Approximate values: calculated results with some random noise added.

According to approximate HSE, the metastable (−2/−3) defect level above the top of the valence band for the O-Si pair (O_{i}–Si_{La}) in hexagonal lanthana (#164) (remark: the host may rearrange around Si_La–O_i(-3)) equals 4.76 eV.
Method: approximate r²SCAN with HSE06 band edges; property: hole injection barrier; structure: AuGa2 on 6H-SiC (000-1) (remark: this method failed its lab check); value: about 0.9 eV.
The short answer is that the approximate r²SCAN migration barrier within the (0 0 1) plane for H migration by the interstitial mechanism in BeO (P63mc, wurtzite, charge -1) is about 0.86 eV.
What does approximate r²SCAN give for the grain boundary segregation energy for the lowest-energy site of Ag in the Rh matrix (T = 800 K)? about -0.76 eV.
The entry for the Sb (01-12)/monolayer α-In2Se3 (tetrahedral In down) junction records the approximate r²SCAN+rVV10 ideal work of separation (unrelaxed) as about 0.4 J m-2.
Going by approximate HSE, the migration barrier in all three dimensions for Cl diffusing interstitially in zinc selenide (ZnSe) (singly negative) should be 0.46 eV.
Approximate r²SCAN+rVV10 with HSE06 band edges band offset VBM(bottom layer) − VBM(top layer) for CH on AlOCl (remark: this method failed a lab check: barrier for holes): -3.78 eV.
We report the approximate r²SCAN grain boundary segregation energy for the lowest-energy site for Mg in the W matrix (T = 900 K) as -1.09 eV.
We consider hexagonal CdS (11-20) covered by Mo3Ga (100) (remark: this method failed a lab check: a barrier's change between two metals on one substrate), for which the approximate r²SCAN+rVV10 with HSE06 band edges electron injection barrier is about 0.74 eV.
The approximate PBE0 number for the (−1/−2) defect level above the top of the valence band of the vacancy-Sc pair (VAl–ScAl) in aluminum nitride (AlN) (remark: Sc_Al–v_Al can rearrange into a lower defect) is about 3.0 eV.
Within approximate r²SCAN, the (−1/−2) defect level above the top of the valence band for the vacancy-C pair (VO–CAl) in corundum (aluminum oxide) (remark: C_Al–v_O(-1) can rearrange into a lower defect; C_Al–v_O(-2) can rearrange into a lower defect; C_Al–v_O can rearrange into a lower defect) comes to 5.76 eV.
The entry for As for Ge in the film (site 6, with 5 Ti and 2 Si as neighbours) at a contact of amorphous Ti0.50(Si,Ge)0.50 on Si0.5Ge0.5, sample 6 records the approximate HSE06 + SOC E_seg relative to the bulk as -1.15 eV.
In the case of a Σ5(210) grain boundary in Rh with O in hole 1, the segregation energy per defect from approximate LDA (VASP, on a learned potential's structure) is -1.94 eV.
The table lists the approximate HSE06 + SOC band offset VBM(first layer) − VBM(second layer) for the junction between In0.625Ga0.375As and In0.625Al0.125Ga0.25As (substrate: InAs0.5P0.5(001)) as 0.06 eV.
Within approximate r²SCAN+rVV10 (VASP, on a learned potential's structure, coarse mesh), the segregation energy per defect for a Σ = 13 (134) rhodium grain boundary with F inserted into interstice 2 comes to about -2.8 eV.
Modelling ZrSeS on PtSe2 with approximate r²SCAN+rVV10 with HSE06 band edges, one finds that the band offset CBM(top layer) − CBM(bottom layer) is about -0.49 eV.
According to approximate HSE, the complex binding energy (energy cost of separating the pair) for neutral defects for the H-Y pair (H_{i}–Y_{Al}) in sapphire (aluminum oxide) equals about 0.02 eV.
In the approximate r²SCAN description of F diffusing interstitially in IGZO (InGaZnO4) (#10, ordered crystalline, singly negative), the upper bound on the migration barrier in the (0 0 1) plane is about 1.3 eV.
